Task: estimate the ML-DFT (r2SCAN) result for Ti2Rh5Ge3 in Cmc2_1.
Answer: electronic DOS g(E_F) 0.43 per eV per atom

Task: estimate the ML-DFT (r2SCAN) result for BaSrCaNi in P63/mcm.
Answer: C_abs/V of a small sphere in water (700–1350 nm) 8.0 μm²/μm³

Q: What does ML-DFT (r2SCAN) give for BaPt4Ge2 in P4_2/mnm?
A: The universal elastic anisotropy (A_U) is 0.5.

Q: What does ML-DFT (r2SCAN) give for CdCr2S4 in Fd-3m (at 300 K)?
A: The κ_L at 100 nm grain size is 6 W/m·K.